Properties predicted by machine learning for known or invented materials (not first-principles results):

ML-r²SCAN+rVV10 predicts that melt-quenched amorphous Si₀.₉₆Zr₀.₀₄O₀.₄₃N₁.₀₅ (remark: a learned potential made the glass) has a mean coordination of the cations of 4.08.